Rough figures, taken from calculations and perturbed at random

approximate HSE06 predicts that the Si_Hf-Si_Hf pair in zircon-type HfSiO4 (remark: some electrons of Si_Hf–Si_Hf(-4) may be the host's own; Si_Hf–Si_Hf(-4) may not be converged) has a binding energy associated with Si_Hf(-2) + Si_Hf(-2) → Si_Hf–Si_Hf(-4) of 0.41 eV. approximate HSE06 gives a Si atom occupying a Hf site beside La replacing a Hf atom in HfZrO4 (space group Pc) (an ordered alloy) (remark: some electrons of La_Hf–Si_Hf(-3) may be the host's own; some electrons of Si_Hf(-2) may be the host's own) a binding energy of the pair in charge state -3 of 0.09 eV. approximate HSE06 gives the N_Ge-Sn_Ge pair in germanium a binding energy evaluated at the conduction band's bottom of 0.23 eV. approximate HSE06 gives Be on Al's site next to a vacancy of Al in wurtzite AlN (remark: Be_Al–v_Al can rearrange into a lower defect; v_Al can rearrange into a lower defect) a binding energy (positive if they attract) (Be_Al(-1) + v_Al(0) → Be_Al–v_Al(-1)) of -0.38 eV. approximate HSE06 gives the nearest-neighbour pair of Si on the Al sublattice and Si substituting for Al in θ-Al2O3 a binding energy for all-neutral constituents of 1.7 eV. approximate HSE06 predicts that the 1NN complex of La at a site normally held by Hf with C at a site normally held by O in polar orthorhombic HfO2 has a complex binding energy, C_O(-1) + La_Hf(-1) → C_O–La_Hf(-2) of -0.04 eV. approximate HSE06 predicts that a complex of O substituting for S and a Ti atom occupying a Mo site in bulk 2H-MoS2 has an association energy for O_S(0) + Ti_Mo(0) → O_S–Ti_Mo(0) of 0.54 eV. approximate HSE06 gives an interstitial Si atom in the first coordination shell of substitutional Pt on the Si site in silicon (remark: Pt_Si–Si_i(0) has rearranged away from the named sites) a binding energy of the neutral pair of 3.63 eV. approximate HSE06 gives a complex of one N atom in place of a host O atom and one F atom in place of a host O atom at nearest-neighbour separation in alpha-quartz SiO2 (space group P3221) (remark: F_O–N_O(+1) has rearranged away from the named sites) a binding energy (positive if they attract) (Fermi level at the valence band's top) of -0.27 eV. approximate HSE06 predicts that Y on La's site next to interstitial H in hexagonal La2O3 has a binding energy for Y_La(0) + H_i(+1) → Y_La–H_i(+1) of 0.32 eV. approximate DFT-HSE06 gives C on Si's site next to vanadium (V, which isn't a vacancy) on Si's site in 4H-SiC (space group P63mc) an association energy (positive means attraction) for (C_{Si}-vanadium_{Si}) (q = -1) from C_{Si} (q = 0) + vanadium_{Si} (q = -1) of -0.09 eV. approximate HSE06 gives a nearest-neighbor pair of the O vacancy and an Al_Ge substitution in tetragonal GeO2 a pair binding energy (Al_Ge(-1) + v_O(0) → Al_Ge–v_O(-1)) of -0.39 eV. approximate HSE06 gives a Cl atom occupying an O site next to an O vacancy in wurtzite ZnO a neutral complex dissociation energy of 0.09 eV. approximate HSE06 predicts that the S_N substitutional defect and the C_N substitutional defect side by side in BN (space group F-43m) has a binding energy with pair and constituents neutral of 5.42 eV. approximate HSE06 gives N on the S sublattice directly beside N occupying one S site in bulk 2H-WS2 (remark: N_S–N_S(-1) has its parts in two layers) a complex binding energy for total charge -1 of -0.1 eV. approximate HSE06 predicts that S occupying one N site paired with substitutional Si on the Ga site at nearest-neighbour distance in wurtzite GaN has a complex binding energy, S_N(+1) + Si_Ga(+1) → S_N–Si_Ga(+2) of -1.03 eV. approximate HSE06 predicts that Be on Ga's site next to Si on Ga's site in zinc-blende GaAs (space group F-43m) has a neutral binding energy of 1.23 eV. approximate HSE06 predicts that the V_In-V_O pair in InGaZnO4 (space group P2/m) (an ordered alloy) (remark: the host may rearrange around v_In(0)) has a binding energy with pair and constituents neutral of 4.24 eV. approximate HSE06 gives the Zr_Sc-V_O pair in bixbyite Sc2O3 a charge-conserving binding energy for Zr_Sc(-1) + v_O(0) → Zr_Sc–v_O(-1) of 0.56 eV. approximate HSE06 gives a nearest-neighbor pair of a Zn_Sn substitution and Ga in place of one Sn atom in cassiterite (SnO2) (remark: the host may rearrange around Ga_Sn–Zn_Sn(0)) a charge-neutral pair binding energy of 1.59 eV. approximate HSE06 gives the nearest-neighbour configuration of the Se vacancy and the V_Zn defect in zinc-blende ZnSe a binding energy (positive if they attract) (between neutral defects) of 3.94 eV. approximate HSE06 predicts that the nearest-neighbour configuration of the O_P substitutional defect and P occupying one In site in zinc-blende InP (space group F-43m) has a binding energy for all-neutral constituents of 2.2 eV. approximate HSE06 gives a N atom occupying an O site beside Mg substituting for Al in rhombohedral LaAlO3 (space group R-3c) (remark: Mg_Al–N_O(0) is lower with its parts further apart) a binding energy (positive if they attract) (between neutral defects) of 1.06 eV. approximate HSE06 predicts that the P-on-Ge substitution immediately neighbouring the Si monovacancy in zinc-blende SiGe (space group F-43m) (an ordered alloy) has a fixed-charge binding energy for P_Ge(+1) + v_Si(-3) → P_Ge–v_Si(-2) of 1.04 eV. approximate HSE06 gives Hf on Ga's site next to Sn on Ga's site in beta-Ga2O3 (space group C2/m) a binding energy, neutral complex from neutral partners of -0.68 eV.